# Estimates from a network trained on simulations for known or invented materials

| compound | space group | functional | result |
|---|---|---|---|
| SrPt2Al9 | I41/amd | ML-r²SCAN | electrical resistivity times electron mean free path (ρ·λ) for transport along the best axis 16.6 ×10⁻¹⁶ Ω m² |
| CsInAl2Cl8 | R-3 | ML-r2SCAN+rVV10 shifted to the HSE06 gap | RI (long-wavelength limit) 1.73 |